Properties predicted by machine learning for materials that may not exist (not first-principles results).

| Compound | Space group | Method | Remark | Result |
|---|---|---|---|---|
| tetragonal Y2Rh2Bi (111) surface | P4/mbm | ML-DFT (r2SCAN) | - | γ_surf 1.1 J/m² |
| NbRu/a-HfSiO4 | - | ML-DFT (r2SCAN) | a learned potential made the glass | unrelaxed work of adhesion 1.8 J/m² |